| Formula | Symmetry | Method | Zero-point energy correction [meV per atom] |
|---|---|---|---|
| triclinic Sc4TaAs3O16 | No. 2 | ML-r2SCAN | 76 |
| tetragonal MgSn3Se4 | No. 123 | ML-r2SCAN+rVV10 | 19.3 |
| tetragonal CaZnNF | No. 129 | ML-r2SCAN | 50.5 |
| Mg3BeS4 | Pmn21 | ML-r2SCAN | 52.4 |
| monoclinic SrS2 (strontium disulfide) | No. 15 | ML-r2SCAN+rVV10 | 33.9 |
| hexagonal SbSe | No. 194 | ML-r2SCAN | 19.5 |
| orthorhombic GeAs2P2O12 | No. 62 | ML-r2SCAN | 95 |
| monoclinic GaAgSnPoTe5 | No. 9 | ML-r2SCAN+rVV10 | 18.0 |
| Sr2H3Br | P-3m1 | ML-r2SCAN | 85 |
| hexagonal Rb2K3AgP2 | No. 194 | ML-r2SCAN+rVV10 | 20.8 |
| CaGe2O5 | C2/c | ML-r2SCAN | 75 |
| monoclinic Mg2NbN3 | No. 15 | ML-r2SCAN | 76 |
| K2TiSi6O15 | Cc | ML-r2SCAN | 92 |
| rhombohedral ordered Bi2Te2Se0.5S0.5 | No. 160 | ML-r2SCAN+rVV10 | 17.5 |
| cubic AlH3 (aluminum hydride) | No. 198 | ML-r2SCAN+rVV10 | 175 |
| orthorhombic KFe2CuSe4 | No. 63 | ML-r2SCAN+rVV10 | 26.5 |